Machine-learning estimates, not calculations

ML-estimated r2SCAN+rVV10 predicts that cubic Ir3Ge7(110) grown on rhombohedral RbPrSe2(10-14) (remark: this method failed a lab check: work of separation) has a separation work of 0.9 J/m2.
ML-estimated r2SCAN+rVV10 gives Fm-3m Rh(110) on I-4 ZnAl2Se4(100) (remark: this method failed a lab check: work of separation) a separation work of 2 J/m2.
ML-estimated r2SCAN+rVV10 predicts that cubic Ir(110) grown on perovskite GdGaO3(100) (remark: this method failed a lab check: work of separation) has a separation work of 2.5 J/m2.
ML-estimated r2SCAN+rVV10 gives C15 YPt2(110) grown on β-Mn-type Mo3Al2C(110) a separation work of 3.9 J/m2.
ML-estimated r2SCAN+rVV10 gives half-Heusler HoNiSb(110) grown on orthorhombic PtGeSe(010) a separation work of 1.5 J/m2.
ML-estimated r2SCAN+rVV10 predicts that hexagonal MoN(10-11) grown on rhombohedral InF3(01-12) (remark: this method failed a lab check: work of separation) has a separation work of 1.8 J/m2.
ML-estimated r2SCAN+rVV10 predicts that fcc Cu(110) grown on cubic RuAl(110) has a separation work of 3.5 J/m2.
ML-estimated r2SCAN+rVV10 gives MAX-phase V2GaC(0001) grown on rock-salt MgO(100) (remark: this method failed a lab check: work of separation) a separation work of 0.9 J/m2.
ML-estimated r2SCAN+rVV10 predicts that a Pt(001)/Ti-terminated Ti3AlC2(0001) stack (remark: this method has passed no lab check, and failed one on pairs that react) has an ideal work of separation (W_sep) of 6.7 J/m2.
ML-estimated r2SCAN+rVV10 predicts that a Cu(111)/Na2O(110) stack (remark: this method failed a lab check: a work of adhesion's change between two substrates) has an ideal work of separation (W_sep) of 1.1 J/m2.
ML-estimated r2SCAN+rVV10 predicts that antifluorite Mg2Si(111) grown on rhombohedral ZnTiO3(0001) has a separation work of 1.6 J/m2.
ML-estimated r2SCAN+rVV10 predicts that Pm-3m ZrRh3(100) on Pm-3m ThTe(110) has a separation work of 3.8 J/m2.